Estimated by a model fitted to DFT

[ML-r2SCAN+rVV10] tetragonal TiAl(110)/orthorhombic Ru4Si3(001) interface: separation work = 4.1 J m-2
[ML-r2SCAN+rVV10] Al3Sc(111) on MoO2(−101) (tugarinovite structure) (remark: this method has passed no lab check, and failed one on pairs that react): ideal work of separation (W_sep) = 2.6 J m-2
[ML-r2SCAN+rVV10] tetragonal CoPt(001)/rock-salt TbTe(100) interface: separation work = 2.7 J m-2
[ML-r2SCAN+rVV10] P63/mmc Ho(0001) on Pnma Ni2Ge(101): separation work = 3.5 J m-2
[ML-r2SCAN+rVV10] α-V2C(010)/rhombohedral Bi2Te3(0001) interface (remark: this method failed a lab check: work of separation): separation work = 1.6 J m-2
[ML-r2SCAN+rVV10] orthorhombic Sr2Nb2O7(010)/PuBr3-type DyCl3(001) interface: separation work = 0.3 J m-2
[ML-r2SCAN+rVV10] WC-type MoP(0001)/C49 ZrSi2(010) interface: separation work = 5.2 J m-2
[ML-r2SCAN+rVV10] Pm-3m Fe4N(100) on Fm-3m NaCl(100) (remark: this method failed a lab check: work of separation): separation work = 0.7 J m-2
[ML-r2SCAN+rVV10] Ba(110)/Sr-terminated SrHfO3(101) (orthorhombic perovskite structure) (remark: this method failed a lab check: a work of adhesion's change between two substrates): ideal work of separation (W_sep) = 0.9 J m-2
[ML-r2SCAN+rVV10] cubic Cs2PbCl6(100)/α-CdP2(010) interface: separation work = 0.4 J m-2
[ML-r2SCAN+rVV10] marcasite-type NiSb2(010)/tetragonal NbP(101) interface: separation work = 1.8 J m-2
[ML-r2SCAN+rVV10] Be(0001) on RuB2(210) (ruthenium diboride structure) (remark: this method has passed no lab check, and failed one on pairs that react): ideal work of separation (W_sep) = 3.4 J m-2
[ML-r2SCAN+rVV10] Pm-3n Mo3Ga(100) on P-6m2 ZrTe(10-10): separation work = 1.6 J m-2
[ML-r2SCAN+rVV10] bcc Ta(100)/orthorhombic ScAlN2(110) [wurtzite (10-10)] interface (remark: this method failed a lab check: work of separation): separation work = 2.6 J m-2
[ML-r2SCAN+rVV10] Fddd TiSi2(111) on P6/mmm LaGa2(0001): separation work = 2.6 J m-2
[ML-r2SCAN+rVV10] Sr(001)/Li2CO3(001) (zabuyelite structure) (remark: this method failed a lab check: a work of adhesion's change between two substrates): ideal work of separation (W_sep) = 0.6 J m-2
[ML-r2SCAN+rVV10] Pt(001)/TaSi2(11−21) (C40 structure) (remark: this method has passed no lab check, and failed one on pairs that react): ideal work of separation (W_sep) = 4.8 J m-2
[ML-r2SCAN+rVV10] body-centered tetragonal In(110)/tetragonal BaO2(110) interface (remark: this method failed a lab check: work of separation): separation work = 0.5 J m-2
[ML-r2SCAN+rVV10] β′-NbRu(110)/orthorhombic MoO3(100) interface (remark: this method failed a lab check: work of separation): separation work = 2.4 J m-2
[ML-r2SCAN+rVV10] rhombohedral Ca2Pt3O8(0001)/cuprite Cu2O(111) interface: separation work = 0.9 J m-2
[ML-r2SCAN+rVV10] Fm-3m Rh(111) on C2/m HgCdO2(11-1) (remark: this method failed a lab check: work of separation): separation work = 1.7 J m-2
[ML-r2SCAN+rVV10] Fe(110) on LaScO3(001) (orthorhombic perovskite structure) (remark: this method failed a lab check: a work of adhesion's change between two substrates): ideal work of separation (W_sep) = 1.7 J m-2
[ML-r2SCAN+rVV10] Pnma PtSi(100) on Fm-3m CaSe(100) (remark: this method failed a lab check: work of separation): separation work = 0.9 J m-2
[ML-r2SCAN+rVV10] P63/mmc Pr(0001) on Fm-3m Pt(111): separation work = 4.5 J m-2
[ML-r2SCAN+rVV10] WC-type ZrTe(10-10)/rhombohedral CuRhO2(01-12) interface (remark: this method failed a lab check: work of separation): separation work = 0.8 J m-2
[ML-r2SCAN+rVV10] Y(0001)/LiNbO3(11−20) (lithium niobate structure) (remark: this method failed a lab check: a work of adhesion's change between two substrates): ideal work of separation (W_sep) = 2.5 J m-2
[ML-r2SCAN+rVV10] cubic ScNiSb(110)/tetragonal ThOTe(001) interface: separation work = 0.9 J m-2
[ML-r2SCAN+rVV10] Pn-3m Ag2O(100) on P63mc CdBr2(0001): separation work = 0.4 J m-2
[ML-r2SCAN+rVV10] hexagonal LaCu2(10-11)/cubic MgAl2O4(110) interface (remark: this method failed a lab check: work of separation): separation work = 1.3 J m-2
[ML-r2SCAN+rVV10] tetragonal CuAu(110)/orthorhombic PtSi(011) interface: separation work = 2.5 J m-2
[ML-r2SCAN+rVV10] hexagonal Cr2AlC(10-10)/tetragonal Cu2ZnGeSe4(101) interface (remark: this method failed a lab check: work of separation): separation work = 1.5 J m-2
[ML-r2SCAN+rVV10] P6/mmm ThNi2(0001) on P-3m1 Co2AlSi2(0001): separation work = 5 J m-2